Estimates, from a fitted model

# ML-estimated Debye temperature [K]; ML-estimated average volume per atom [Å³/atom]; ML-estimated formation enthalpy [eV/atom]; ML-estimated melting point [K]; ML-estimated bulk modulus B [gigapascals]
Li2BAu3: 201 14.39 -0.29 1100 98
V4IrSi3: 526 13.22 -0.61 2100 210
BaAg2SnO4: 241 16.57 -1.55 1300 76
Ho1.8Pr0.2Ni1.78In: 250 20.6 -0.54 1300 80
cubic Sm3Pb4Pt3 (I-43d, No. 220): 185 23.8 -0.85 1600 97
V8H6ClF3N2Se4: 346 12.64 -1.14 1200 68
CaCo4Si12: 610 13.93 -0.35 1500 144
orthorhombic Re3Ge6.78Ga0.22 (Cmcm, No. 63): 427 15.46 -0.05 1600 174